Within ML-DFT-r2SCAN, Sc4ZnRhCu2 (space group R-3m) is found to have an absorption of a small sphere in water (400 to 700 nm) of 23.1 μm²/μm³.
tetragonal LaSc₄Al₂Au₃ (space group No. 127) was studied in ML-DFT-r2SCAN, where its absorption of a small sphere in water (400 to 700 nm) equals 19.9 μm²/μm³.